Calculated results with some random noise added

Task: estimate the approximate HSE06 result for the C–F complex (C(O)–F(O)) in sapphire (Al2O3).
Answer: association energy for neutral pair from neutral constituents (isolated defects minus complex) 5.21 eV

Q: What does approximate HSE06 give for the Cu–Sn complex (Cu(Ga)–Sn(Ga)) in zinc-blende GaAs?
A: The association energy for (Cu(Ga)-Sn(Ga))^- formed from Cu(Ga)^2- + Sn(Ga)^+ (isolated defects minus complex) is 0.99 eV.

Q: What does approximate HSE06 give for Al on Ga's site next to a vacancy of N in wurtzite GaN (P63mc)?
A: The association energy for EF at midgap (isolated defects minus complex) is -0.32 eV.

Task: estimate the approximate HSE06 result for S on Ge's site next to Sb on Ge's site in diamond-cubic Ge (Fd-3m).
Answer: association energy for (S(Ge)-Sb(Ge))^+ formed from S(Ge)^0 + Sb(Ge)^+ (isolated defects minus complex) 0.57 eV